Machine-learning estimates, not calculations

MoO₂ (101̄) (P2₁/c)/Pt₃Si (111̄) (C2/m) stack by ML-estimated r2SCAN+rVV10 => ideal work of separation (W_sep) 1.99 J m⁻²
Al3Sc(111) on PbO(001) (litharge structure) by ML-estimated r2SCAN+rVV10 (remark: this method failed a lab check: a work of adhesion's change between two substrates) => separation work 0.52 J m⁻²
A-type sesquioxide-type La₂O₃ (0001) covered by Au (001) by ML-estimated r2SCAN+rVV10 (remark: this method failed a lab check: a work of adhesion's change between two substrates) => separation work 0.87 J m⁻²
TaSb₂ (101̄) (C2/m)/MoO₂ (100) (P4₂/mnm) stack by ML-estimated r2SCAN+rVV10 => ideal work of separation (W_sep) 0.47 J m⁻²
TmIn₃ (111) (Pm3̄m)/LuPd (111) (Pm3̄m) stack by ML-estimated r2SCAN+rVV10 => ideal work of separation (W_sep) 2.34 J m⁻²
Fm-3m Co(111) on Cmcm BaPdS2(110) by ML-estimated r2SCAN+rVV10 (remark: this method failed a lab check: work of separation) => ideal work of separation (W_sep) 1.65 J m⁻²
MgAu (110) (Pm3̄m)/Mo₂N (100) (I4₁/amd) stack by ML-estimated r2SCAN+rVV10 => ideal work of separation (W_sep) 2.26 J m⁻²
TbHg (110) (Pm3̄m)/ScAuSn (110) (F4̄3m) stack by ML-estimated r2SCAN+rVV10 (remark: this method failed a lab check: work of separation) => ideal work of separation (W_sep) 2.17 J m⁻²
molybdenum disilicide-type WSi₂ (001) covered by Ce (111) by ML-estimated r2SCAN+rVV10 (remark: this method has passed no lab check, and failed one on pairs that react) => separation work 3.35 J m⁻²
ScPt₃ (111) (Pm3̄m)/Cu (100) (Fm3̄m) stack by ML-estimated r2SCAN+rVV10 => ideal work of separation (W_sep) 3.52 J m⁻²
TaO₂ (100) (P4₂/mnm)/TiSi (110) (Pnma) stack by ML-estimated r2SCAN+rVV10 => ideal work of separation (W_sep) 1.67 J m⁻²
LaGa₂ (101̄1) (P6/mmm)/BaF₂ (111) (Fm3̄m) stack by ML-estimated r2SCAN+rVV10 (remark: this method failed a lab check: work of separation) => ideal work of separation (W_sep) 0.59 J m⁻²
Fm-3m NaBr(110) on Im-3 IrAs3(110) by ML-estimated r2SCAN+rVV10 => ideal work of separation (W_sep) 0.69 J m⁻²
Dy (0001) (P6₃/mmc)/KO (110) (Cmce) stack by ML-estimated r2SCAN+rVV10 (remark: this method failed a lab check: work of separation) => ideal work of separation (W_sep) 2.31 J m⁻²
MoO₂ (101̄) (P2₁/c)/Rb₂Se (111) (Fm3̄m) stack by ML-estimated r2SCAN+rVV10 (remark: this method failed a lab check: work of separation) => ideal work of separation (W_sep) 0.5 J m⁻²
PtGe₂ (010) (Pnnm)/Ca (110) (Fm3̄m) stack by ML-estimated r2SCAN+rVV10 => ideal work of separation (W_sep) 2.63 J m⁻²
Bi (011̄2) (R3̄m)/Ba₄As₂O (001) (I4/mmm) stack by ML-estimated r2SCAN+rVV10 (remark: this method failed a lab check: work of separation) => ideal work of separation (W_sep) 0.78 J m⁻²
BeTe (111)B (F4̄3m)/ZrSiO₄ (100) (I4₁/amd) stack by ML-estimated r2SCAN+rVV10 => ideal work of separation (W_sep) 0.84 J m⁻²
R-3m Ba3As2O8(0001) on R-3m Ba3P2O8(0001) by ML-estimated r2SCAN+rVV10 => ideal work of separation (W_sep) 1.26 J m⁻²
P-3m1 Ge2Sb2Te5(0001) on R-3c Fe2O3(0001) by ML-estimated r2SCAN+rVV10 => ideal work of separation (W_sep) 0.53 J m⁻²
Sc₃InN (110) (Pm3̄m)/MoSi₂ (001) (I4/mmm) stack by ML-estimated r2SCAN+rVV10 => ideal work of separation (W_sep) 2.76 J m⁻²
Fm-3m Au(111) on P2/c MgWO4(010) by ML-estimated r2SCAN+rVV10 (remark: this method failed a lab check: work of separation) => ideal work of separation (W_sep) 0.47 J m⁻²
Nb₃Sn (100) (Pm3̄n)/InAs (100) (F4̄3m) stack by ML-estimated r2SCAN+rVV10 (remark: this method failed a lab check: work of separation) => ideal work of separation (W_sep) 2.49 J m⁻²
Cr (110) (Im3̄m)/TaSi₂ (0001) (P6₄22) stack by ML-estimated r2SCAN+rVV10 => ideal work of separation (W_sep) 4.47 J m⁻²
GeTe (110) (Fm3̄m)/PbTiO₃ (100) (P4mm) stack by ML-estimated r2SCAN+rVV10 => ideal work of separation (W_sep) 0.6 J m⁻²
TbAs (100) (Fm3̄m)/SrTl (110) (Pm3̄m) stack by ML-estimated r2SCAN+rVV10 => ideal work of separation (W_sep) 1.17 J m⁻²
RbN₃ (001) (I4/mcm)/LiF (100) (Fm3̄m) stack by ML-estimated r2SCAN+rVV10 => ideal work of separation (W_sep) 0.18 J m⁻²
LiGa (111) (Fd3̄m)/BaAg₅ (0001) (P6/mmm) stack by ML-estimated r2SCAN+rVV10 => ideal work of separation (W_sep) 1.34 J m⁻²
Cu₂CdSnTe₄ (001) (I4̄2m)/SrSe (100) (Fm3̄m) stack by ML-estimated r2SCAN+rVV10 => ideal work of separation (W_sep) 0.54 J m⁻²
Pm-3m YbHg(100) on P-3m1 TiSe2(0001) by ML-estimated r2SCAN+rVV10 => ideal work of separation (W_sep) 2.32 J m⁻²
ScPd₃ (110) (Pm3̄m)/SrCu₂O₂ (100) (I4₁/amd) stack by ML-estimated r2SCAN+rVV10 (remark: this method failed a lab check: work of separation) => ideal work of separation (W_sep) 2.03 J m⁻²
Pm-3m YAg(100) on R-3c Ga2O3(01-12) by ML-estimated r2SCAN+rVV10 (remark: this method failed a lab check: work of separation) => ideal work of separation (W_sep) 3.47 J m⁻²